Estimates, from a fitted model

Table. ML-estimated formation enthalpy [eV/atom].
Y3Si2: -0.85
C9Mo2O33Sc6: -2.29
niobium tantalum telluride (Nb0.9Ta0.1Te1.6): -0.55
AuGe2: 0.01
dimagnesium carbide (Mg2C): -0.06
As(CuTe)2: -0.10
AsGa2Na3P2: -0.53
GdKO7PV: -2.89